Provenance: each value below was estimated by a machine-learned model emulating the named method, and none was calculated or measured. Some random noise has been added.

Checked the estimated DFT-HSE06 full dissociation energy (cost of separating the cluster into a vacancy and individual dopants, all neutral) for a complex of one vacancy and two Te and two As on adjoining lattice sites in elemental silicon and got about 9.2 eV.
For Mn on Ge's site next to Ta on Ge's site in diamond-cubic Ge (Fd-3m), the binding energy (positive means attraction) for neutral pair from neutral constituents at the estimated DFT-HSE06 level of theory is 2.20 eV.
Within estimated DFT-r2SCAN, the best-site segregation energy for Cu at an interstitial site where Ta$_{2}$Si (CuAl2 type) meets Si (100) (remark: an idealized interface) comes to -1.3 eV.
For ZrMo$_{2}$ (relaxed from COD 1522745) on Si (110) with an extra C atom between lattice sites at the interface (remark: an idealized interface), the bulk-to-interface transfer energy (dopant energy at the best interface site minus that in the semiconductor) at the estimated DFT-r2SCAN level of theory is -2.9 eV.
Modelling a layer of Pt (111) on a substrate of PdCoO$_{2}$ (01$\bar{1}$2) with S at 0.47 monolayer coverage sandwiched between them (remark: this method has passed no lab check, and failed one on pairs that react) with estimated r²SCAN+rVV10, one finds that the relaxed work of separation (cost per unit area of detaching the film, with the impurity on the more favourable face) is about 0.64 J/m^2.
With estimated DFT-r2SCAN, the bulk-to-interface segregation energy for a single As atom replacing Si where Dy$_{0.9}$Si$_{0.1}$O$_{1.55}$ meets SiGe (100) (remark: an idealized interface; a learned potential made the glass) is -0.5 eV.
This section concerns Bi on As's site next to Bi on As's site in zinc-blende AlAs (F-43m), whose complex binding energy for neutral defects (energy cost of separating the pair) in estimated DFT-HSE06 is about -0.1 eV.
Entry for substitutional N on the Si site at the plane of contact between Hf (hcp) and Si (110) (remark: an idealized interface): estimated DFT-r2SCAN interfacial segregation energy (energy at the preferred interface site, taking the semiconductor interior as zero) = -2.7 eV.
Next is the N_O–Ru_Hf center in hafnium dioxide (#29), where estimated DFT-HSE06 puts the binding energy (positive if they attract) (between neutral defects) at 2.0 eV.
Q: What is the estimated DFT-HSE06 interstitial-to-cluster binding energy for the defect in diamond cubic silicon made by adding a single Cl interstitial to the vacancy-centred Sn4V cluster (remark: all defects neutral)? A: 1.66 eV.
The estimated DFT-HSE06 value of the pairing energy for neutral pair from neutral constituents (> 0 is attractive) for the Mn_La-Sb_Al complex in rhombohedral AlLaO₃ (R3̄c) is 1.75 eV.
